compound, space group, case, method, remark, result
Na2Tl2ZrO6, C2/m, -, ML-HSE06, -, predicted energy gap 2.62 eV
BeZnO2(100) slab, Pna21, -, ML-r2SCAN, -, E_ads(O) from r2SCAN 2.83 eV
Ag2ZrSe2O6F2, Cmce, N atom occupying an O lattice site, ML-r2SCAN with HSE06 band edges, further charges may be stable, trap level E_t − E_v (0/+) 0.60 eV
VZnBiO5, P21/c, interstitial H atom, ML-HSE06, further charges may be stable, trap level E_t − E_v (0/+) 2.75 eV
CdRu3W3, P-6m2, -, ML-r2SCAN, -, plasma energy 4.26 eV
N2H4·H2O, P3121, (01-12) surface, ML-r2SCAN, -, specific surface energy 0.22 J/m²
HfMg14Al2CdGa5, P3, -, ML-r2SCAN, -, incompressibility 54 GPa
Mn8Ge, I4/mmm, -, ML-r2SCAN, -, plasma energy 3.26 eV
CdMgLi2NaRbTe4(001) slab, P-1, from the bulk band edges, ML-r2SCAN+rVV10, -, ionization potential (IP) 3.67 eV
amorphous Mo90Pb10 oxide, -, -, ML-r2SCAN+rVV10, a learned potential made the glass, density (d) 4.98 g/cc
monolayer ZrSe2 on a Ta(110) electrode, -, -, ML-r2SCAN+rVV10, -, unrelaxed W_sep 2.31 J/m²
amorphous Si75Al13Ge12 oxide, -, -, ML-r2SCAN, a learned potential made the glass, low-frequency dielectric constant 4.26
Sn3Ga14Ca2Te3As6S5, Cm, -, ML-r2SCAN+rVV10, -, hole effective mass 0.39 m0
lithium in platinum at 600 K, -, -, ML-r2SCAN, -, grain-boundary segregation free energy ΔG_seg 0.02 eV
rock-salt TbTe(100) on antifluorite K2Te(110), -, -, ML-r2SCAN+rVV10 with HSE06 band edges, this method failed a lab check; 4f levels left out, barrier height Φ_Bn 0.43 eV
MnHfSr2O6, P21/c, "neutral missing O atom, O-rich growth conditions", ML-r2SCAN, -, energy of formation 4.14 eV
Ca5Pt2In, I4/mcm, -, ML-r2SCAN, -, bulk resistivity at room temperature 43.4 μΩ cm
"Te-S-As-Si glass (19 at.% S, 10 at.% As and 5 at.% Si, balance Te)", -, -, ML-r2SCAN with HSE06's shift, a learned potential made the glass; this method failed a lab check, predicted Tauc-plot optical bandgap 0.66 eV
KFr3F4, Cmmm, -, ML-r2SCAN, -, hole effective mass 1.86 m0
BaSr2F6, I4/mmm, "La on Sr's site, in the growth that favours it most", ML-r2SCAN with HSE06 band edges, further charges may be stable, formation energy with the Fermi level at midgap -2.67 eV
YB12 deposited on CdSe(0001), -, -, ML-r2SCAN, -, interfacial energy σ 1.29 J/m²
Zn3BiBr2, Immm, -, ML-r2SCAN+rVV10, -, predicted energy gap 0.00 eV
Ni2ScYSb2, P2/m, -, ML-r2SCAN, -, hole effective mass 0.39 m0
amorphous SiO2/HfO2 with an oxide layer of 75% Gd and 25% Mo, -, -, ML-r2SCAN, a learned potential made the glass; this method failed a lab check; the HfO2 is largely crystalline, change in threshold voltage -0.335 V
"Fe-Te-Sc glass (27 at.% Te and 18 at.% Sc, balance Fe)", -, -, ML-r2SCAN, a learned potential made the glass, formation energy relative to the pure elements -0.16 eV/atom
HgCd3Se4, P-43m, "Br atom occupying a Se lattice site, growth conditions most conducive to defect formation", ML-r2SCAN+rVV10 with HSE06 band edges, further charges may be stable, formation energy with the Fermi level at midgap -0.01 eV
GdK3F6, P21/c, -, ML-r2SCAN, -, predicted energy gap 6.69 eV
Ru16SrBa7O48, P-31m, -, ML-r2SCAN, -, CBM effective mass 11.1 m0
"interface of Si0.125Ge0.78125Sn0.09375 with Si, pseudomorphic on Si(110)", -, -, ML-HSE06 + SOC, this method failed a lab check, VBO (first layer relative to the second layer) 1.15 eV
"interface of LaIn0.5Y0.5O3 with YIn0.5Lu0.5O3, pseudomorphic on KTaO3(001)", -, -, an ML model of a dielectric-dependent hybrid + SOC, this method failed a lab check, VBO (first layer relative to the second layer) -0.13 eV
bilayer CdSO3(H2O), -, -, ML-r2SCAN+rVV10, this method failed a lab check, separation energy per unit area 0.349 J/m²
Sr3Al, Pm-3m, -, ML-r2SCAN, -, E_form -0.04 eV/atom